Estimated by a model fitted to DFT

| Compound | Method | Work per unit area to separate the interface into two free surfaces [J m⁻²] |
|---|---|---|
| film of Pm-3m NdCd (100) on P63/mmc hafnium (0001) | estimated r2SCAN+rVV10 | 2.71 |
| P63/mmc AlTi4N3(0001) on P63/mmc Sr(0001) | estimated r2SCAN+rVV10 | 2.13 |